Estimates, from a fitted model

Columns: ML-estimated electron affinity [eV]; ML-estimated volume per atom [Å³]; ML-estimated heat of formation [eV/atom]
CuBH6IrBr3: 3.4 14.86 -0.38
H6PtNCl3O: 4.3 12.93 -0.69
Rb3N: 1.8 44.1 0.08
Sr3Bi2O6: 1.5 17.66 -2.27
Hg2Te: 4.0 28.9 -0.09
CsPS4: 2.5 29.9 -0.73
Ba4Fe6Se13: 4.1 25.9 -1.06
Zn0.71Sn1.29N2: 4.6 13.56 -0.08
Al2Ga2Ag2S3Cl8: 3.4 25.8 -1.29
Ba3Bi2Te6: 3.4 38.1 -1.14
In0.47Ga0.53N: 4.4 13.17 -0.40
CaBe3Cd9Te13: 3.8 30.9 -0.56
K4CoCl6: 2.7 27.8 -1.92
BeNiTe2: 4.4 19.94 -0.33
Cd0.7Zn0.3S: 4.3 23.4 -0.84
Sc2Cu3Se3O12: 4.3 13.32 -1.67
BeSiSb2: 4.2 24.0 -0.01
PbH5MgI3N2: 2.8 20.8 -0.58